Surrogate-model predictions

| crystal | space group | system | theory | result |
|---|---|---|---|---|
| diamond cubic Si | Fd-3m | nearest-neighbour pair of an extra Co atom between lattice sites and Pd on the Si sublattice | ML-HSE06 | binding energy of the -1 complex 1.17 eV |
| bulk hexagonal BN | - | nearest-neighbour configuration of a single Hf atom replacing B and interstitial Li | ML-predicted HSE06 | charge-conserving binding energy for Hf_B(0) + Li_i(+1) → Hf_B–Li_i(+1) 1.15 eV |
| beta-Si3N4 | - | C in place of one N atom next to Sr replacing a Si atom | ML-HSE06 | binding energy of the complex formed via C_N(+1) + Sr_Si(+2) → C_N–Sr_Si(+3) 2.13 eV |
| zinc-blende GaSb | F-43m | interstitial Cl next to interstitial Cr | estimated HSE06 | complex binding energy with E_F at the conduction band's bottom 0.47 eV |
| α-Al2O3 | - | Sn-on-Al substitution and Ge at a site normally held by Al on neighbouring sites | surrogate HSE06 | binding energy of the pair in charge state +2 -0.45 eV |
| α-quartz SiO2 | - | interstitial Na beside an extra, interstitial Cr atom | estimated HSE06 | binding energy (positive if they attract) (Cr_i(-1) + Na_i(+1) → Cr_i–Na_i(0)) 1.9 eV |
| rutile SnO2 | P42/mnm | P on O's site next to interstitial C | ML-HSE06 | binding energy associated with P_O(+1) + C_i(+2) → P_O–C_i(+3) 2.39 eV |
| bixbyite Sc2O3 | - | substitutional Cl on the O sublattice next to Ge substituting for Sc | ML-HSE06 | binding energy (positive if they attract) (Cl_O(+1) + Ge_Sc(-1) → Cl_O–Ge_Sc(0)) 1.02 eV |
| alpha-quartz GeO2 | P3121 | C on Ge's site next to Fe on Ge's site | ML-predicted HSE06 | binding energy at E_F = mid-gap 0.47 eV |
| bixbyite In2O3 | Ia-3 | Co_i defect and Mg substituting for In side by side | surrogate HSE06 | binding energy for all-neutral constituents 2.56 eV |
| zinc-blende SiGe | F-43m | nearest-neighbour configuration of Zn on the Si sublattice and the Cr_i defect, an ordered alloy | ML-predicted HSE06 | binding energy (positive if they attract) (Zn_Si(-2) + Cr_i(+1) → Zn_Si–Cr_i(-1)) 1.02 eV |
| zinc-blende GaAs | - | Ge_Ga substitutional defect as a nearest neighbour of a single B atom replacing Ga | estimated HSE06 | binding energy of the neutral pair -0.03 eV |
| 2H-MoS2 | - | Te-on-S substitution in the first coordination shell of Al at a site normally held by Mo | ML-estimated HSE06 | energy released by the reaction Al_Mo(-2) + Te_S(0) → Al_Mo–Te_S(-2) 0.3 eV |
| 4H-carborundum | - | interstitial vanadium next to interstitial Li | estimated HSE06 | pair binding energy for Li_{i}⁺¹ + vanadium_{i}⁺³ → (Li_{i}-vanadium_{i})⁺⁴ (> 0 is attractive) -0.92 eV |
| beta-Ga2O3 | C2/m | complex of Y in place of one Ga atom and a F_i interstitial | ML-HSE06 | binding energy when E_F lies at the conduction band's bottom 0.76 eV |
| HfO2 | Pca21 | one Ba atom in place of a host Hf atom in the first coordination shell of Mn on the Hf sublattice | surrogate HSE06 | energy released by the reaction Ba_Hf(0) + Mn_Hf(+1) → Ba_Hf–Mn_Hf(+1) 0.79 eV |
| alpha-GaN | - | As on Ga's site next to interstitial F | estimated HSE06 | association energy for As_Ga(+2) + F_i(-1) → As_Ga–F_i(+1) 1.1 eV |
| Hf0.5Zr0.5O2 in hafnia's polar orthorhombic form, with Hf and Zr in alternate (001) planes | - | Ga substituting for Hf and substitutional La on the Zr site on neighbouring sites | ML-HSE06 | binding energy for all-neutral constituents 1.2 eV |
| zinc-blende InP | - | nearest-neighbor pair of a Ni_i interstitial and arsenic replacing a phosphorus atom | ML-estimated HSE06 | pair binding energy at total charge +1 0.1 eV |
| diamond-cubic Ge | Fd-3m | N replacing a Ge atom next to Pd substituting for Ge | ML-estimated HSE06 | fixed-charge binding energy for N_Ge(0) + Pd_Ge(0) → N_Ge–Pd_Ge(0) 1.32 eV |
| cubic Y2O3 | - | nearest-neighbor pair of a N interstitial and an extra, interstitial Fe atom | ML-predicted HSE06 | binding energy (positive if they attract) (Fe_i(+3) + N_i(+2) → Fe_i–N_i(+5)) -1.47 eV |
| α-SnO | - | Na on Sn's site next to Te on O's site | ML-estimated HSE06 | association energy for Na_Sn(-1) + Te_O(0) → Na_Sn–Te_O(-1) 0.22 eV |
| antiferrodistortive SrTiO3 | - | La on Ti's site next to Ta on Sr's site | ML-estimated HSE06 | fixed-charge binding energy for La_Ti(-1) + Ta_Sr(+3) → La_Ti–Ta_Sr(+2) 0.35 eV |
| orthorhombic Si2N2O | - | As_O-Mn_i pair | surrogate HSE06 | binding energy with the Fermi level at mid-gap 1.64 eV |
| hexagonal La2O3 | P-3m1 | Be_La-V_O complex | estimated HSE06 | energy released by the reaction Be_La(-2) + v_O(-1) → Be_La–v_O(-3) 0.47 eV |
| crystalline InGaZnO4, with Ga and Zn ordered in rows | - | Cd on Ga's site next to interstitial Li | ML-predicted HSE06 | binding energy (attraction positive) for Cd_Ga(-1) + Li_i(+1) → Cd_Ga–Li_i(0) 0.54 eV |
| cubic BAs | - | Ti on B's site next to Zr on B's site | surrogate HSE06 | binding energy (positive if they attract) (between neutral defects) 0.2 eV |
| anatase TiO2 | I41/amd | Li atom at an interstitial site beside substitutional Sb on the Ti sublattice | ML-predicted HSE06 | binding energy (positive if they attract) (Fermi level at the host's own trapped hole's level) -0.09 eV |
| 2H-WSe2 | - | Ta on W's site next to interstitial Cu | ML-estimated HSE06 | energy released by the reaction Ta_W(-1) + Cu_i(+1) → Ta_W–Cu_i(0) 0.5 eV |
| rock-salt MgO | - | Li on Mg's site next to Te on O's site | surrogate HSE06 | binding energy with the Fermi level at the conduction band's bottom 0.58 eV |
| m-ZrO2 | - | Cu-on-Zr substitution immediately neighbouring the O vacancy | ML-predicted HSE06 | complex binding energy, Cu_Zr(-1) + v_O(+2) → Cu_Zr–v_O(+1) 1.6 eV |
| wurtzite BeO | - | nearest-neighbor pair of P substituting for Be and Br on the O site | surrogate HSE06 | stabilization energy of the pair in Br_O(-1) + P_Be(-1) → Br_O–P_Be(-2) 3.35 eV |